Machine-learning estimates, not calculations

* wurtzite aluminum nitride, La-As pair (La_Al–As_N): ML-HSE06 hybrid DFT (remark: shallow levels aren't counted) (3+/4+) transition level above the valence band 0.36 eV